| Formula | Theory | Remark | Threshold voltage shift ΔV_th [V] |
|---|---|---|---|
| amorphous SiO2/HfO2 with an oxide layer of 75% Gd and 25% Bi | ML-r²SCAN | a learned potential made the glass; this method failed a lab check; the HfO2 is largely crystalline | -0.570 |
| amorphous SiO2/HfO2 with an oxide layer of 75% Th and 25% W | ML-r²SCAN | a learned potential made the glass; this method failed a lab check; the HfO2 is largely crystalline | -0.311 |
| amorphous SiO2–HfO2 dielectric stack incorporating a layer of Ge–V–O with cation fractions of 50% Ge and 50% V | ML-r²SCAN | a learned potential made the glass; this method failed a lab check; the HfO2 is largely crystalline | -0.179 |
| amorphous SiO2–HfO2 dielectric stack incorporating a layer of V–Ga–O with cation fractions of 75% V and 25% Ga | ML-r²SCAN | a learned potential made the glass; this method failed a lab check; the HfO2 is largely crystalline | -0.105 |
| amorphous SiO2/HfO2 with an oxide layer of 50% Nb and 50% Zr, at 10.9×10¹⁴ cations/cm² | ML-r²SCAN | a learned potential made the glass; this method failed a lab check; the HfO2 is largely crystalline | -0.114 |
| amorphous SiO2–HfO2 dielectric stack incorporating a layer of Al–Ba–O with cation fractions of 50% Al and 50% Ba | ML-r²SCAN | a learned potential made the glass; this method failed a lab check; the HfO2 is largely crystalline | -0.737 |
| amorphous SiO2/HfO2 with an oxide layer of 75% Nb and 25% In | ML-r²SCAN | a learned potential made the glass; this method failed a lab check; the HfO2 is largely crystalline | -0.177 |
| amorphous SiO2–HfO2 dielectric stack incorporating a layer of Bi–Li–O with cation fractions of 50% Bi and 50% Li | ML-r²SCAN | a learned potential made the glass; this method failed a lab check; the HfO2 is largely crystalline | -0.961 |
| amorphous SiO2–HfO2 dielectric stack whose samarium oxide interlayer contains 3.6×10¹⁴ cations per square centimetre | ML-r²SCAN | a learned potential made the glass; this method failed a lab check; the HfO2 is largely crystalline | -0.492 |
| amorphous SiO2–HfO2 dielectric stack incorporating a layer of Cs–La–O with cation fractions of 75% Cs and 25% La | ML-r²SCAN | a learned potential made the glass; this method failed a lab check; the HfO2 is largely crystalline | -1.866 |
| amorphous SiO2/HfO2 with an oxide layer of 50% Gd and 50% Mg | ML-r²SCAN | a learned potential made the glass; this method failed a lab check; the HfO2 is largely crystalline | -0.408 |
| a-SiO2/AgO_x/a-HfO2 | ML-r²SCAN | a learned potential made the glass; this method failed a lab check; the HfO2 is largely crystalline | -0.945 |